Predictions of a model fitted to DFT for known or invented materials (not calculations):

amorphous Pb$_{0.86}$Si$_{0.14}$O$_{1.14}$ / ML-r²SCAN+rVV10 (remark: a learned potential made the glass) / formation energy -1.57 eV/atom
amorphous Ge$_{12}$Sb$_{7}$Se$_{81}$ / ML-r²SCAN+rVV10 (remark: a learned potential made the glass) / formation energy -0.06 eV/atom
amorphous Nb$_{0.6}$Si$_{0.4}$ (density 2.154 g/cm³) / ML-r²SCAN+rVV10 (remark: a learned potential made the glass) / formation energy -0.32 eV/atom
amorphous Si55Al45 oxynitride with 37% N / ML-r²SCAN+rVV10 (remark: a learned potential made the glass) / formation energy -2.29 eV/atom
amorphous N$_{16}$Si$_{66}$Zr$_{18}$ (density 2.450 g/cm³) / ML-r²SCAN+rVV10 (remark: a learned potential made the glass) / formation energy -0.37 eV/atom
Cu$_{73}$Ni$_{12}$Si$_{5}$Zr$_{10}$ glass / ML-r²SCAN (remark: a learned potential made the glass) / formation energy -0.06 eV/atom
amorphous H$_{22}$Si$_{12}$Y$_{66}$ (density 2.537 g/cm³) / ML-r²SCAN+rVV10 (remark: a learned potential made the glass) / formation energy -0.29 eV/atom
amorphous Ba98Ni2 oxide / ML-r²SCAN+rVV10 (remark: a learned potential made the glass) / formation energy -2.68 eV/atom
amorphous Zn$_{0.52}$Ga$_{0.36}$W$_{0.12}$O$_{1.42}$ / ML-r²SCAN+rVV10 (remark: a learned potential made the glass) / formation energy -1.85 eV/atom
amorphous Nb$_{0.62}$Te$_{0.38}$O$_{2.31}$ / ML-r²SCAN+rVV10 (remark: a learned potential made the glass) / formation energy -2.24 eV/atom
Co$_{86}$Ta$_{7}$Zr$_{7}$ glass / ML-r²SCAN (remark: a learned potential made the glass) / formation energy 0.04 eV/atom
amorphous Hf74Y26 oxynitride with 35% N / ML-r²SCAN+rVV10 (remark: a learned potential made the glass) / formation energy -3.03 eV/atom